Approximate values from a learned model for real and hypothetical materials (not calculations)

ML-r²SCAN+rVV10 gives the Zn(0001)–CaCO<sub>3</sub>(10−14) interface (remark: this method failed a lab check) an interfacial work of separation of 0.44 J/m2.
ML-r²SCAN+rVV10 predicts that the Cu(001)–Mo-terminated MoB<sub>2</sub>(0001) interface (remark: this method failed a lab check) has an interfacial work of separation of 4.14 J/m2.
ML-r²SCAN+rVV10 gives the Os(0001)–LaPO<sub>4</sub>(010) interface (remark: this method failed a lab check) an interfacial work of separation of 0.77 J/m2.
ML-r²SCAN+rVV10 predicts that the Pb(111)–Al<sub>2</sub>SiO<sub>5</sub>(101) interface (remark: this method failed a lab check) has an interfacial work of separation of 0.36 J/m2.
ML-r²SCAN+rVV10 gives the Cr(110)–ThO<sub>2</sub>(110) interface (remark: this method failed a lab check) an interfacial work of separation of 1.54 J/m2.
ML-r²SCAN+rVV10 gives the Y(0001)–La<sub>2</sub>SiO<sub>5</sub>(100) interface (remark: this method failed a lab check) an interfacial work of separation of 1.48 J/m2.
ML-r²SCAN+rVV10 gives the Ce(001)–tetragonal zirconia-structured ZrO<sub>2</sub>(001) interface (remark: this method failed a lab check) an interfacial work of separation of 2.04 J/m2.
ML-r²SCAN+rVV10 gives Ta(110) on Ta3N5(110) (pseudobrookite structure) (remark: this method failed a lab check) an interfacial work of separation of 3.03 J/m2.